Machine-learning estimates, not calculations

ML-r2SCAN gives iodine hopping via vacancies in HfO2 [Pca21] (polar orthorhombic, on O's site, paired with a vacancy of O, charge +1) an activation energy for migration of 3.06 eV.
ML-estimated HSE06 predicts that one Si atom in place of a host Al atom directly beside interstitial Ni in rhombohedral LaAlO3 has a binding energy of the +5 complex of -0.47 eV.
estimated HSE06 predicts that Li on the Mo sublattice in the first coordination shell of the S vacancy in 2H-MoS2 [P63/mmc] has an energy gain upon Li_Mo(-1) + v_S(0) → Li_Mo–v_S(-1) of 1.55 eV.
ML-estimated HSE06 predicts that Sc at a site normally held by B with one Al atom in place of a host B atom as its nearest neighbour in c-BAs has a binding energy (positive if they attract) (Al_B(0) + Sc_B(0) → Al_B–Sc_B(0)) of -0.08 eV.
ML-predicted HSE06 gives a complex of Mg on the Al site and a N interstitial in wurtzite AlN [P63mc] a binding energy (positive if they attract) (between neutral defects) of 2.57 eV.
ML-predicted HSE06 predicts that the Sb_C-Co_i pair in 3C-SiC (remark: shallow levels aren't counted) has a +3/+2 transition level relative to the CBM (downward) of 2.11 eV.
ML-predicted r2SCAN predicts that interstitial Co diffusion in In2O3 [Ia-3] (bixbyite, charge 0) has an activation energy for migration of 0.55 eV.
ML-estimated HSE06 predicts that N migration by the interstitial mechanism in AlAs [F-43m] (zinc-blende, charge +1) has a long-range migration barrier of 1.77 eV.
ML-HSE06 gives Cu on Sn's site next to N on O's site in rutile SnO2 a binding energy of the pair in charge state 0 of 2.38 eV.
ML-HSE06 predicts that Ti on Zr's site next to Ti on Zr's site in m-ZrO2 has a binding energy (positive if they attract) (between neutral defects) of 0.11 eV.
ML-estimated r2SCAN gives Nb on Ga moving with a neighbouring V_Ga with charge -2 in GaSb [F-43m] (zinc-blende) a hopping barrier for long-range diffusion of 1.75 eV.
ML-HSE06 predicts that a complex of a F_O substitution and an extra, interstitial nitrogen atom in HfSiO4 [I41/amd] has an equilibrium binding energy at the conduction band's bottom of 0.16 eV.
ML-estimated HSE06 gives the Sb_Si-Co_i complex in silicon a binding energy for Sb_Si(+1) + Co_i(0) → Sb_Si–Co_i(+1) of -0.11 eV.
ML-estimated HSE06 gives a single Sc atom replacing B as a nearest neighbour of a single Ni interstitial in c-BN a binding energy for E_F pinned at the conduction band's bottom of 1.37 eV.
ML-HSE06 gives P on O's site next to Te on O's site in bixbyite Sc2O3 a neutral binding energy of 1.01 eV.
surrogate HSE06 gives a vanadium interstitial next to oxygen substituting for sulfur in 2H-WS2 a binding energy of the complex for O_S^{0} + vanadium_i^{-} ⇌ (O_S-vanadium_i)^{-} (positive if bound) of 0.18 eV.